Surrogate-model predictions for known or invented materials.

Q: What does ML-r2SCAN meta-GGA give for RuSiP3O11 (#167)?
A: The ε∞ is 3.03.

Task: estimate the ML-r2SCAN meta-GGA result for Ag5NbO5 (#15).
Answer: ε∞ 6.52

Q: What does ML-HSE06 hybrid DFT give for Ba4ZnCdAs4 (#6)?
A: The ε∞ is 9.0.

Task: estimate the ML-r2SCAN meta-GGA result for potassium trithioantimonate(III) (K3SbS3) (#198).
Answer: ε∞ 3.71